Machine-learning estimates, not calculations

Task: estimate the ML-predicted HSE06 result for Be on In's site next to Re on In's site in c-In2O3 (remark: shallow levels aren't counted).
Answer: transition level for +2/+1 relative to the VBM 2.29 eV

Task: estimate the surrogate HSE06 result for Ag on Ga's site next to B on Ga's site in hexagonal GaN (remark: shallow levels aren't counted).
Answer: thermodynamic 0/-1 level above the valence band 0.93 eV

Task: estimate the estimated HSE06 result for a Mg_Ge substitution next to a F interstitial in quartz-type GeO2 (remark: shallow levels aren't counted).
Answer: (+1/0) level measured from the valence band maximum 1.19 eV

Task: estimate the surrogate HSE06 result for Mn on In's site next to interstitial vanadium (V, which isn't a vacancy) in zinc-blende InP [F-43m] (remark: shallow levels aren't counted).
Answer: (2+/1+) double donor level above the valence band 0.35 eV

Q: What does ML-HSE06 give for Ta at a site normally held by Hf in the first coordination shell of an extra Co atom between lattice sites in monoclinic HfO2 (remark: shallow levels aren't counted)?
A: The transition level above valence band (+1/0) is 4.29 eV.

Task: estimate the ML-estimated HSE06 result for an oxygen interstitial beside a calcium atom occupying a zirconium site in Hf0.5Zr0.5O2 in hafnia's polar orthorhombic form, with Hf and Zr in alternate (001) planes (remark: shallow levels aren't counted).
Answer: position of the -2/-4 level above the VBM 2.55 eV

Task: estimate the ML-predicted HSE06 result for Na substituting for B paired with a vacancy on the B site in h-BN [P63/mmc] (remark: shallow levels aren't counted).
Answer: thermodynamic charge transition level (0/-1) from the valence band 1.85 eV

Q: What does ML-HSE06 give for the nearest-neighbour configuration of an interstitial Cr atom and Ta on the Zr sublattice in monoclinic ZrO2 (remark: shallow levels aren't counted)?
A: The position of the +4/+3 level above the VBM is 1.69 eV.

Task: estimate the surrogate HSE06 result for Sr substituting for Si paired with a Be_i interstitial in diamond cubic Si (remark: shallow levels aren't counted).
Answer: transition level above valence band (+1/0) 0.35 eV

Task: estimate the ML-HSE06 result for Br on N's site next to interstitial Li in wurtzite AlN (remark: shallow levels aren't counted).
Answer: ε(+1/-1) above the valence band maximum 5.29 eV

Q: What does ML-predicted HSE06 give for a nearest-neighbor pair of a Fe_Si substitution and Ca substituting for Si in β-Si3N4 [P63/m] (remark: shallow levels aren't counted)?
A: The -3/-4 level, VBM-referenced is 4.87 eV.

Q: What does ML-HSE06 give for the Y_Ge-Zn_Ge pair in diamond-cubic Ge (remark: shallow levels aren't counted)?
A: The transition level above valence band (0/-1) is 0.04 eV.